Machine-learning estimates, not calculations

α-quartz SiO2, 1NN complex of the Zr-on-Si substitution with the Si_O substitutional defect by surrogate HSE06 (remark: shallow levels aren't counted) => thermodynamic +5/+4 level above the valence band 0.18 eV